Machine-learning estimates.

We ran ML-r2SCAN+rVV10 on amorphous Co54In46 oxynitride with 10% N (remark: a learned potential made the glass) and found that its density is 6.3 g/cm³.
When SnCr2Ti2S (space group I-42d) is calculated with ML-r²SCAN, the bulk modulus is 98 GPa.
We ran ML-r2SCAN with hybrid band edges on the ZrO1.45N0.36–InGaAs2 interface (remark: a learned potential made the glass; this method failed a lab check) and found that its electron barrier is 1.9 eV.
We ran ML-DD-RSH-CAM with spin-orbit coupling on MnSr3H7 (space group P4/mbm) and found that its predicted band gap is 3.3 eV.
We ran ML-r²SCAN on LaO2 (space group Cmcm) and found that its formation energy is -3.0 eV/atom.
We ran ML-r2SCAN+U and HSE06 on Mn2TiHfO8 (space group Pnc2) and found that its static dielectric constant is 30.
We ran ML-r²SCAN on Sr2SiN2Br2 (space group C2/m) and found that its shear modulus is 22 GPa.
We ran ML-r²SCAN on the neutral Ta vacancy (V_Ta) in Pd23Ta49 (space group P422) (Ta-rich limit) and found that its formation energy is 1.0 eV.
We ran ML-r2SCAN+rVV10 with HSE06 band edges on the ZnTe(100)/Li2PdO2(001) heterojunction and found that its valence offset (film less substrate) is 1.3 eV.
When VIr3(110)/ZnSe(110) is calculated with ML-r2SCAN+rVV10 (remark: this method failed a lab check), the work of separation is 2.5 J/m².
When Ta2B on InGaP2(110) is calculated with ML-r2SCAN with HSE06 band edges (remark: this method failed a lab check), the electron barrier is 0.7 eV.
When BaGeP2 (space group I-42d) is calculated with ML-r²SCAN (remark: without LO-TO splitting), the highest zone-center phonon frequency is 374 cm-1.